Surrogate-model predictions

ML-estimated r²SCAN+rVV10 run on P4/nmm PbClF(001) covered by Pm-3m PrB6(111) (remark: this method failed a lab check: work of separation) finished: work of separation = 0.37 J/m²